Surrogate-model predictions

| compound | space group | system | method | binding energy (positive if they attract) (Fermi level at the host's own trapped hole's level) [eV] |
|---|---|---|---|---|
| beta-Ga$_2$O$_3$ | C2/m, No. 12 | pair made of a substitutional Hf impurity at the Ga site and a substitutional Te impurity at the O site (HfGa–TeO) | ML-estimated DFT-HSE06 | -1.29 |